Estimated by a model fitted to DFT

Formula  Method  Remark  Interfacial work of separation [J m⁻²]
monoclinic Ta$_{2}$O$_{5}$(100)/TiO$_{2}$(110) (P4$_{2}$/mnm) interface  ML-estimated r²SCAN+rVV10  -  1.02
hexagonal C(0001)/bct In(001) interface  ML-estimated r²SCAN+rVV10  -  0.28
Fm-3m Rh(100) on I-42d MgSiAs2(001)  ML-estimated r²SCAN+rVV10  this method failed a lab check: work of separation  3.51
monoclinic Pt$_{3}$Si(110)/B2 NdCd(110) interface  ML-estimated r²SCAN+rVV10  -  3.37
Fd-3m ScNi2(100) on R-3m KPrTe2(10-14)  ML-estimated r²SCAN+rVV10  this method failed a lab check: work of separation  1.56
face-centered cubic Rh(100)/cubic Laves phase MgCu$_{2}$(110) interface  ML-estimated r²SCAN+rVV10  -  3.94
P63/mmc NiSb(10-10) on Pm-3m Ti3InN(111)  ML-estimated r²SCAN+rVV10  -  2.39
Cu3Au-type VIr$_{3}$(100)/cubic MnS(100) interface  ML-estimated r²SCAN+rVV10  this method failed a lab check: work of separation  2.55
cubic LaS(100)/stannite-type Cu$_{2}$CdGeTe$_{4}$(001) interface  ML-estimated r²SCAN+rVV10  this method failed a lab check: work of separation  1.25
α-Al(111)/D03 LaMg$_{3}$(110) interface  ML-estimated r²SCAN+rVV10  -  1.86
I4/mmm SrGa4(101) on Pnma Ru2Si(100)  ML-estimated r²SCAN+rVV10  -  3.72
R32 Ni3S2(10-11) on I4/mmm Ca4As2O(001)  ML-estimated r²SCAN+rVV10  this method failed a lab check: work of separation  1.15
cubic AuZn(110)/CrB-type TaB(001) interface  ML-estimated r²SCAN+rVV10  -  3.3
hexagonal AuSn(10-10)/tetragonal ZrSiS(001) interface  ML-estimated r²SCAN+rVV10  -  0.57
tetragonal NbP(001)/orthorhombic V$_{3}$B$_{4}$(110) interface  ML-estimated r²SCAN+rVV10  -  4.6
cubic LuMg(100)/orthorhombic SiSe$_{2}$(010) interface  ML-estimated r²SCAN+rVV10  this method failed a lab check: work of separation  2.79
CuZn(110) on MgF2(110) (rutile structure)  ML-estimated r²SCAN+rVV10  this method failed a lab check: a work of adhesion's change between two substrates  0.47
P63/mmc Ti(10-11) on P-3m1 SrMg2Sb2(10-11)  ML-estimated r²SCAN+rVV10  this method failed a lab check: work of separation  1.59
orthorhombic RuB$_{2}$(001)/cubic ScAl$_{3}$(100) interface  ML-estimated r²SCAN+rVV10  -  4.14
Ag(001) on Re-terminated ReB$_{2}$(0001)  ML-estimated r²SCAN+rVV10  this method has passed no lab check, and failed one on pairs that react  3.03
cubic Ti$_{2}$C(100)/perovskite Ti$_{3}$AlN(110) interface  ML-estimated r²SCAN+rVV10  -  3.88
P63/mmc TiSe(10-10) on F-43m Li2AgSb(100)  ML-estimated r²SCAN+rVV10  this method failed a lab check: work of separation  0.86
tetragonal TiAl(001)/cubic ScAuSn(100) interface  ML-estimated r²SCAN+rVV10  this method failed a lab check: work of separation  3.17
fcc Cu(111)/rhombohedral AgScO$_{2}$(0001) interface  ML-estimated r²SCAN+rVV10  this method failed a lab check: work of separation  1.93